ML-HSE06 predicts that triclinic Cu2TiO4 (No. 2) has an electronic permittivity of 5.3. ML-r2SCAN predicts that monoclinic PdSeS (No. 14) has an electronic permittivity of 13. ML-HSE06 predicts that monoclinic VAs2O6 (No. 15) has an electronic permittivity of 3.8. ML-HSE06 gives tetragonal BaHI (No. 129) an electronic permittivity of 4.1. ML-r2SCAN+U and HSE06 predicts that orthorhombic Mn3Sn2O9 (No. 63) has an electronic permittivity of 5.1. ML-PBE0 gives monoclinic ScSi2O6 (No. 15) an electronic permittivity of 2.8. ML-r2SCAN gives cubic Cs2SiF6 (No. 225) an electronic permittivity of 2.0. ML-r2SCAN gives monoclinic Y2HfO5 (No. 15) an electronic permittivity of 4.0. ML-HSE06 predicts that Sr3In(LuO3)3 (R-3) has an electronic permittivity of 3.6. ML-HSE06 predicts that monoclinic Hf2ZrO6 (No. 14) has an electronic permittivity of 4.3. ML-r2SCAN predicts that Tl3SbS4 (C2) has an electronic permittivity of 7.2. ML-HSE06 predicts that monoclinic HgSO4 (No. 13) has an electronic permittivity of 3.1. ML-HSE06 gives K2Hf2O5 (Pnna) an electronic permittivity of 3.2. ML-r2SCAN+U and HSE06 predicts that orthorhombic CoWO3F2 (No. 63) has an electronic permittivity of 3.4. ML-r2SCAN predicts that monoclinic Na2BeGeS4 (No. 6) has an electronic permittivity by r2SCAN of 4.3. ML-HSE06 gives monoclinic RbH2PO2 (No. 15) an electronic permittivity of 2.2. ML-HSE06 predicts that tavorite-type Fe(SO4)F (No. 2) has an electronic permittivity of 3.1. ML-r2SCAN predicts that CuCl2F (P21/c) has an electronic permittivity by r2SCAN of 6.6. ML-r2SCAN gives monoclinic LiCuFeSnS4 (No. 7) an electronic permittivity by r2SCAN of 7.9. ML-r2SCAN+U and HSE06 gives cubic Be3Mn4Ge3O12S (No. 218) an electronic permittivity of 3.1. ML-r2SCAN predicts that monoclinic NaZr2(AsO4)3 (No. 6) has an electronic permittivity of 3.0. ML-r2SCAN and r2SCAN+rVV10 predicts that trigonal BaCa2S3 (No. 164) has an electronic permittivity of 4.6. ML-HSE06 predicts that CsZnAlF6 (Pnma) has an electronic permittivity of 2.1. ML-HSE06, on the structure from r2SCAN+U predicts that monoclinic RhIn3Ti2O10 (No. 4) has an electronic permittivity of 5.3. ML-HSE06, on the structure from r2SCAN+U gives monoclinic Bi2S2O (No. 11) an electronic permittivity of 9. ML-r2SCAN and HSE06 gives monoclinic CdPtO2(OH)2 (No. 12) an electronic permittivity of 4.4. ML-HSE06 predicts that ZnNi2Sn3F12 (Pmn21) has an electronic permittivity of 2.8. ML-r2SCAN and HSE06 gives cubic Be4B6O13 (No. 217) an electronic permittivity of 2.8. ML-r2SCAN and r2SCAN+rVV10 gives monoclinic LiFeF4 (No. 13) an electronic permittivity of 2.6. ML-HSE06 gives monoclinic SrCa2Zn3O6 (No. 11) an electronic permittivity of 3.6. ML-r2SCAN predicts that Ga5Ag5Mo4W6O40 (Ima2) has an electronic permittivity of 4.3. ML-HSE06 predicts that As(TeO3)Cl (Pnma) has an electronic permittivity of 3.7.